Approximate values: calculated results with some random noise added.

In the approximate r2SCAN description of interstitial Cu at the In0.25Ga0.75N/GaN(0001) interface (0.95×10¹⁴ per cm²), the segregation energy from bulk In0.25Ga0.75N is about -0.01 eV.
Density functional theory with approximate r2SCAN puts the energy of segregation from the germanium interior to the interface for interstitial Cl at the Ge/Si(001) interface (0.84×10¹⁴ per cm²) (remark: another sort of site lies lower) at about -0.24 eV.
Property: energy of segregation from the silicon interior to the interface; system: Pb in place of Ge or Si at the interface of Ge on Si(001) (0.84×10¹⁴ per cm²); approximate r2SCAN value: -0.1 eV.
What does approximate HSE06 give for the segregation energy from bulk Al0.25Ga0.75As of S in place of As at the interface of Al0.25Ga0.75As on GaAs(001) (1.56×10¹⁴ per cm²)? 0.0 eV.
The predicted energy of segregation from the germanium interior to the interface for substitutional Pb on Ge or Si sites at the Ge/Si(110) interface (0.8×10¹⁴ per cm²), using approximate r2SCAN, is about -0.02 eV.
Using approximate r2SCAN, we find that the segregation energy from bulk Si0.75Ge0.25 for Zn in place of Ge or Si at the interface of Si on Si0.75Ge0.25(001) (1.66×10¹⁴ per cm²) (remark: the alloy is an ordered stand-in) is about -0.06 eV.
The energy of segregation from the silicon interior to the interface that approximate HSE06 assigns to substitutional Be on Ge or Si sites at the Ge/Si(111) interface (1.95×10¹⁴ per cm²) is -1.22 eV.
The predicted energy of segregation from the silicon interior to the interface for Br as an interstitial at the interface of Si0.5Ge0.5 on Si(110) (1.19×10¹⁴ per cm²) (remark: another sort of site lies lower; the alloy is an ordered stand-in), using approximate r2SCAN, is about -0.29 eV.
The predicted segregation energy from bulk GaN for the Sc-on-Ga or Sc-on-In substitutional defect at the interface of In0.25Ga0.75N on (0001) GaN (2.85×10¹⁴ per cm²) (remark: a nearly equal site gives another shift), using approximate r2SCAN, is -0.08 eV.
The table lists the approximate HSE06 segregation energy from bulk Si0.5Ge0.5 for Sn in place of Ge or Si at the interface of Si0.5Ge0.5 on Si(110) (1.19×10¹⁴ per cm²) (remark: the alloy is an ordered stand-in) as about 0.01 eV.
The approximate r2SCAN result for the segregation energy from bulk GaN of the B-on-Al or B-on-Ga substitutional defect at the interface of Al0.25Ga0.75N on (0001) GaN (2.85×10¹⁴ per cm²) is about -0.03 eV.
